ML-r2SCAN gives Ca2BiAmO6 [P21/c] an average electron effective mass of 4.7 m_e.
ML-r²SCAN+rVV10 gives Sb6Pd2PtS12 [Cc] an average electron effective mass of 1.01 m_e.
ML-r²SCAN+U predicts that KNiTaO4 [R-3] has an average electron effective mass of 6.5 m_e.
ML-r2SCAN predicts that KCaP3O9 [Pnma] has an average electron effective mass of 0.55 m_e.
ML-r²SCAN+rVV10 gives C19H16ClBiO2 [P-1] an average electron effective mass of 5.7 m_e.
ML-r²SCAN+rVV10 predicts that CsSrSbCl6 [P41] has an average electron effective mass of 1.71 m_e.
ML-r2SCAN predicts that AgCrGeSe3 [Cmcm] has an average electron effective mass of 1.24 m_e.
ML-r²SCAN+rVV10 predicts that Cd4Se3S [R3m] has an average electron effective mass of 0.118 m_e.